According to ML-r2SCAN with HSE06 band edges, Nb_Zr in rhombohedral MgZrN2 (space group No. 166) (remark: further charges may be stable) has a (+/0) level relative to the valence band maximum of 2.01 eV.
At the ML-HSE level, Dy_Sr in monoclinic Sr4SiN4 (space group No. 14) (remark: further charges may be stable; 4f levels left out) shows a (+/0) level relative to the valence band maximum of 2.02 eV.
According to ML-r2SCAN with HSE06 band edges, C on N's site in MgGa2N2 (space group R-3m) (remark: further charges may be stable) has a (+/0) level relative to the valence band maximum of 0.01 eV.
At the ML-r2SCAN with HSE06 band edges level, La_Zn in tetragonal BaLa2ZnS5 (space group No. 140) (remark: further charges may be stable) shows a (+/0) level relative to the valence band maximum of 2.31 eV.
According to ML-HSE, Zr_La in hexagonal LaScO3 (space group No. 185) (remark: further charges may be stable) has a (+/0) level relative to the valence band maximum of 4.35 eV.
According to ML-r2SCAN+rVV10 with HSE06 band edges, O_i in tetragonal LaGdO2Br2 (space group No. 99) (remark: further charges may be stable) has a (+/0) level relative to the valence band maximum of 0.80 eV.
According to ML-HSE, Fe_Zn in cubic Hg3ZnS4 (space group No. 215) (remark: further charges may be stable) has a (+/0) level relative to the valence band maximum of 0.62 eV.
At the ML-HSE level, Sr_Cs in triclinic Cs6Ra2Fe4Se21 (space group No. 2) (remark: further charges may be stable) shows a (+/0) level relative to the valence band maximum of 1.32 eV.